These calculated values have been blurred a little, so none is exact

monoclinic HfO2 (P21/c), Al_Hf-Ca_Hf complex by approximate HSE06 (remark: the host may rearrange around Al_Hf–Ca_Hf(0); the host may rearrange around Ca_Hf(0)) -> neutral binding energy 1.2 eV
bixbyite In2O3 (Ia-3), extra, interstitial H atom beside Sn at an In site by approximate HSE06 -> binding energy (positive if they attract) (between neutral defects) -0.46 eV
monoclinic ZrO2 (P21/c), Cl_O-La_Zr pair by approximate HSE06 -> complex binding energy, Cl_O(+1) + La_Zr(-1) → Cl_O–La_Zr(0) 0.47 eV
orthorhombic Si2N2O, F on the O site next to P at a Si site by approximate HSE06 -> binding energy of the complex formed via F_O(-1) + P_Si(+1) → F_O–P_Si(0) 2.12 eV